MnPd2MgO6 (space group Cmmm, orthorhombic), vacant manganese site
functional: ML-r2SCAN with HSE06 band edges
remark: further charges may be stable
transition level above valence band (0/-1): 0.38 eV

Os(0001)/CaF2(111) (fluorite type)
functional: ML-r2SCAN+rVV10 with HSE06 band edges
electron barrier: 4.11 eV

KY4Li3Se8 (space group P321, trigonal)
functional: ML-DFT (r2SCAN)
energy of formation: -1.95 eV per atom

Zn(10-10) contact to 1L-PdS2
functional: ML-r2SCAN+rVV10 with HSE06 band edges
remark: this method failed a lab check
electron barrier: 0.53 eV